formula & symmetry & system & method & remark & result \\
\hline
Ca2YMgRuO6 & P21/m & - & ML-r2SCAN meta-GGA & - & incompressibility 147 GPa \\
Zr3Si2/Ge (001) metal-semiconductor junction & - & - & ML-r²SCAN with HSE06 band edges & this method failed a lab check & n-SBH 0.5 eV \\
NiBi2 & C2/m, no. 12 & (0 0 1) face & ML-r2SCAN meta-GGA & - & E_surf 0.2 J/m2 \\
Fe4Re3 & R-3m, no. 166 & (01-12) face & ML-r2SCAN meta-GGA & - & E_surf 2.9 J/m2 \\